Estimates, from a fitted model

Columns: ML-estimated Debye temperature [K]; ML-estimated atomic volume [Å³]; ML-estimated bulk modulus [GPa]; ML-estimated thermal conductivity [W/mK]
V2Zn7, 380, 14.4, 105, 42
Mo₅P₁.₇₉B₁.₂₁, 490, 13.0, 277, 18
Ga₂Fe₆SnO₈, 430, 11.6, 147, 3.4
MoZr2C3, 700, 12.0, 247, 20
Hf3Al (space group Pm-3n), 270, 20, 116, 14
Li₈GeSe₆ (space group Pna2₁), 280, 19.9, 32.8, 1.9
LaMn4Ge12 (space group Im-3), 370, 16.9, 97, 5.1
PtCoBi, 190, 17.5, 127, 7.7
NdCo₃Ru₄O₁₂, 480, 10.4, 214, 3.6
Ti₇Bi₄, 200, 20, 89, 3.0
LuMn₀.₃₅Fe₀.₆₅Si, 330, 16.9, 118, 3.2
Nd₆Sr₂₃As (space group Fm-3m), 140, 50, 15.0, 0.76
MgTl₂Se₄, 160, 27, 29.3, 0.61
Ce₂AlPt₂, 200, 22, 92, 8
La₆Br₄O₂ (space group P2₁/c), 210, 26, 52, 8
CuGa₂PSe₂, 310, 21, 75, 3.9
Ce(AlCo)₂, 350, 16.6, 97, 19
Sm₃LaN₄, 390, 16.6, 142, 2.7
NaCoCl₃, 210, 23, 21.6, 1.3
Nb₀.₈₅Zr₀.₁₅C, 770, 11.3, 282, 35
Ba0.2Ce0.8Si3, 390, 19.5, 83, 11
NbCu₂Zn, 300, 13.8, 144, 35
Cs4BiAs3S7, 150, 32, 17.1, 0.46
EuNb₅ (space group P6/mmm), 240, 21, 115, 17
NdRuSb₂ (space group P4/nmm), 250, 23, 92, 10
Ag₀.₉₉Na₀.₀₁Cl, 160, 21, 43.2, 0.8
Ba₂ZnP₂, 240, 29, 42.6, 1.3
Fe₀.₆₂Ni₀.₃₈, 370, 11.9, 129, 69
Bi₃Os, 140, 27, 66, 2.5
CuRh₂Se₃.₈₆Te₀.₁₄, 200, 19.3, 96, 1.9
LuPdNi₄, 340, 13.9, 160, 38
Co₂CuSe₄, 250, 17.5, 100, 3.8